Calculated results with some random noise added

According to approximate DFT-HSE06, C(O)–Hᵢ in bixbyite indium oxide (remark: the host may rearrange around C_O–H_i(+3)) has a charge-state transition level (3+/1+) referenced to the VBM of 2.04 eV. At the approximate DFT-HSE06 level, Sn(Si)–Liᵢ in quartz (silica) (space group P3₂21) (remark: the host may rearrange around Sn_Si–Li_i(-1)) shows a charge-state transition level (0/1−) referenced to the VBM of 4.96 eV. At the approximate DFT-HSE06 level, the Al(Hf) defect in HfO₂ (hafnium oxide) (space group Pca2₁) shows a charge-state transition level (0/1−) referenced to the VBM of 0.03 eV. At the approximate DFT-HSE06 level, N(O)–Si(Ga) in InGaZnO₄ (IGZO) (space group P2/m) (modeled as an ordered alloy) shows a charge-state transition level (3+/2+) referenced to the VBM of 0.74 eV. At the approximate DFT-HSE06 level, V(O)–Hᵢ in HfSiO₄ (hafnium silicate) (space group I4₁/amd) (remark: the atom fills the vacancy) shows a charge-state transition level (3+/1+) referenced to the VBM of 2.48 eV. At the approximate DFT-HSE06 level, C(N)–Zn(Al) in wurtzite aluminum nitride (space group P6₃mc) shows a charge-state transition level (0/1−) referenced to the VBM of 1.22 eV. At the approximate DFT-HSE06 level, Si(Y)–Si(Y) in cubic yttrium oxide shows a charge-state transition level (3+/2+) referenced to the VBM of 0.05 eV. At the approximate DFT-HSE06 level, W(Hf)–Oᵢ in HfZrO₄ (HZO) (space group Pc) (modeled as an ordered alloy) (remark: W_Hf–O_i(-5) may not be converged; some electrons of W_Hf–O_i(-5) may be the host's own; W_Hf–O_i(-6) may not be converged; some electrons of W_Hf–O_i(-6) may be the host's own) shows a charge-state transition level (5−/6−) referenced to the VBM of 4.81 eV.